Li3Y2Sn4Te6Au7 (P212121); ML-r2SCAN+rVV10; average lattice thermal conductivity κ_L at room temperature without isotope scattering (Boltzmann transport equation, r2SCAN) 0.42 W/m-K
BaBeSn (P6_3/mmc, No. 194), (10-12) slab; ML-r2SCAN; vacuum work function 3.14 eV
fcc Co(100) on top of Li2Te(111), fit 2; ML-r2SCAN+rVV10 (remark: this method failed a lab check); separation work 0.88 J m⁻²
film of ScGe on In2AsP(110); ML-r2SCAN; interface energy per unit area -0.19 J m⁻²
Br in the Pt matrix (T = 600 K); ML-r2SCAN; grain-boundary segregation free energy ΔG_seg -0.99 eV
LaMg(100)/AlAsO4(01-12) Schottky contact; ML-r2SCAN+rVV10 with HSE06 band edges (remark: this method failed a lab check); Φ_Bn 0.73 eV
ZrPa2B8H4 (R3m); ML-r2SCAN; bare plasma frequency ω_pl 2.57 eV
La3Dy6Zr2Te5 (Amm2, No. 38), neutral vacant La site (Va(La)), La-rich; ML-r2SCAN; defect formation energy 1.90 eV